Approximate values: calculated results with some random noise added.

The approximate HSE06 functional places the transition level above valence band (-1/-2) for an O dopant on a S site complexed with a Ti dopant on a Mo site in 2H-moly disulfide at 1.1 eV.
In this work, the transition level above valence band (+2/+1) for a Si dopant on an Al site complexed with an O monovacancy in α-aluminum(III) oxide (remark: Si_Al–v_O can rearrange into a lower defect) at the approximate r2SCAN level is about 2.46 eV.
For a C dopant on a Si site complexed with a N monovacancy in beta-trisilicon tetranitride (#176) (remark: C_Si–v_N(-3) can rearrange into a lower defect; C_Si–v_N can rearrange into a lower defect), we find the approximate r2SCAN transition level above valence band (-2/-3) to be about 4.6 eV.
[approximate HSE06] The transition level above valence band (0/-1) for a C dopant on an O site complexed with F at an interstitial site in monoclinic hafnium(IV) oxide (remark: the host may rearrange around C_O–F_i(-1); C_O–F_i can rearrange into a lower defect) is 2.83 eV.
Within the approximate PBE0 approximation, the transition level above valence band (+1/-1) for a F dopant on an O site complexed with a S dopant on an O site in quartz (silicon(IV) oxide) (#154) (remark: F_O–S_O(+1) has rearranged away from the named sites) takes the value about 6.05 eV.
For La on Zr's site next to interstitial H in ZrSiO4 (I41/amd), the approximate PBE0 transition level above valence band (+2/0) is about 0.27 eV.
